Estimates from a network trained on simulations:

ordered Cd0.75Zn0.25Se (space group P-43m, cubic) was studied in ML-r2SCAN+rVV10, where its mean linear thermal expansion at 300 K equals 5 ppm/K.
Within ML-r2SCAN, quasi-harmonic to first order, HfGeO4 (space group I41/amd) is found to have a mean linear thermal expansion at 300 K by r2SCAN of 3 10⁻⁶/K.
Within ML-r2SCAN, quasi-harmonic to first order, Tl2O3 (space group P21/c) is found to have a mean linear thermal expansion at 300 K by r2SCAN of 9 10⁻⁶/K.
Within ML-r2SCAN, quasi-harmonic to first order, HfGe2N4 (space group Fd-3m) is found to have a mean linear thermal expansion at 300 K by r2SCAN of 5 10⁻⁶/K.
Within ML-r2SCAN+rVV10, neodymium manganite (space group Pnma, orthorhombic) is found to have a mean linear thermal expansion at 300 K of 9 ppm/K.
Within ML-r2SCAN, quasi-harmonic to first order, SmCuIn2 (space group Cmcm, orthorhombic) is found to have a mean linear thermal expansion at 300 K by r2SCAN of 16 10⁻⁶/K.
Within ML-r2SCAN, quasi-harmonic to first order, Ac3Au3Ru4 (space group P31m, trigonal) is found to have a mean linear thermal expansion at 300 K by r2SCAN of 10 10⁻⁶/K.
Y2Mo2O7 (space group I4_1/a, tetragonal) was studied in ML-r2SCAN+U, where its mean linear thermal expansion at 300 K equals 9 ppm/K.
Within ML-r2SCAN, Nb3Te4 (space group P6_3/m, hexagonal) is found to have a mean linear thermal expansion at 300 K of 10 ppm/K.
ordered Sr3Sb1.5P0.5 (space group P2_1/c, monoclinic) was studied in ML-r2SCAN+rVV10, where its mean linear thermal expansion at 300 K equals 11 ppm/K.
Fe5B2S (space group I4/mcm, tetragonal) was studied in ML-r2SCAN, quasi-harmonic to first order, where its mean linear thermal expansion at 300 K by r2SCAN equals 11 10⁻⁶/K.
Within ML-r2SCAN, quasi-harmonic to first order, CoAl2Ge (space group R3, rhombohedral) is found to have a mean linear thermal expansion at 300 K by r2SCAN of 11 10⁻⁶/K.
Within ML-r2SCAN, Nb2O5 (space group Pmmn) is found to have a mean linear thermal expansion at 300 K of 4 ppm/K.
Within ML-r2SCAN+rVV10, ScTaCo2Sb2 (space group Pmn2_1, orthorhombic) is found to have a mean linear thermal expansion at 300 K of 8 ppm/K.
HfPtGa (space group P-62m) was studied in ML-r2SCAN, where its mean linear thermal expansion at 300 K equals 9 ppm/K.
La3Bi5O12 (space group Ia-3d) was studied in ML-r2SCAN, quasi-harmonic to first order, where its mean linear thermal expansion at 300 K by r2SCAN equals 9 10⁻⁶/K.
RbSi4Ag3O10 (space group Pm, monoclinic) was studied in ML-r2SCAN, quasi-harmonic to first order, where its mean linear thermal expansion at 300 K by r2SCAN equals 10 10⁻⁶/K.
Within ML-r2SCAN+rVV10, quasi-harmonic to first order, Zr3In4Cd2 (space group Cccm, orthorhombic) is found to have a mean linear thermal expansion at 300 K by r2SCAN of 12 10⁻⁶/K.
CsRaAs (space group F-43m) was studied in ML-r2SCAN, quasi-harmonic to first order, where its mean linear thermal expansion at 300 K by r2SCAN equals 19 10⁻⁶/K.
Within ML-r2SCAN, Ag3InHfO5 (space group C2/m, monoclinic) is found to have a mean linear thermal expansion at 300 K of 5 ppm/K.
Au2Al2Sn (space group P6_3/mmc, hexagonal) was studied in ML-r2SCAN, where its mean linear thermal expansion at 300 K equals 13 ppm/K.
Within ML-r2SCAN, quasi-harmonic to first order, FeNbO3 (space group C2/m) is found to have a mean linear thermal expansion at 300 K by r2SCAN of 4 10⁻⁶/K.
NiTh4P4 (space group I4/mmm, tetragonal) was studied in ML-r2SCAN, quasi-harmonic to first order, where its mean linear thermal expansion at 300 K by r2SCAN equals 8 10⁻⁶/K.
Within ML-r2SCAN, quasi-harmonic to first order, TiNb2C3 (space group P-3m1, trigonal) is found to have a mean linear thermal expansion at 300 K by r2SCAN of 6 10⁻⁶/K.